{"formula": "thallium cadmium oxide Tl2CdO2", "sg": "No. 71", "case": "H_i center", "xc": "ML-r2SCAN with HSE06 band edges", "remark": "further charges may be stable", "Ec − ε(1−/0) [eV]": 0.01}
{"formula": "Cs2TlTiOF5", "sg": "No. 107", "case": "O_F center", "xc": "ML-hybrid DFT (HSE06)", "remark": "further charges may be stable", "Ec − ε(1−/0) [eV]": 3.36}
{"formula": "PtS2", "sg": "R-3m", "case": "Sr on S's site", "xc": "ML-r2SCAN+rVV10 with HSE06 band edges", "remark": "further charges may be stable", "Ec − ε(1−/0) [eV]": 0.81}
{"formula": "PdGeS3", "sg": "No. 12", "case": "Cl_S center", "xc": "ML-r2SCAN+rVV10 with HSE06 band edges", "remark": "further charges may be stable", "Ec − ε(1−/0) [eV]": 0.37}